# Predictions of a model fitted to DFT for known or invented materials (not first-principles results)

glassy Al0.58Si0.31Y0.11O1.65 by ML-r2SCAN+rVV10 (remark: a learned potential made the glass) => formation energy -3.20 eV/atom
glassy Ga0.49Zr0.28Hf0.23O1.75 by ML-r2SCAN+rVV10 (remark: a learned potential made the glass) => formation energy -2.93 eV/atom
glassy Sn0.15Hf0.08Te0.77 by ML-r2SCAN+rVV10 (remark: a learned potential made the glass) => formation energy -0.12 eV/atom
glassy Ge0.28As0.28Sb0.14Te0.3 by ML-r2SCAN+rVV10 (remark: a learned potential made the glass) => formation energy 0.09 eV/atom